{"formula": "orthorhombic In24O56PV7(001)", "sg": "Fmm2", "xc": "ML-r2SCAN", "ionisation energy [eV]": 6.9}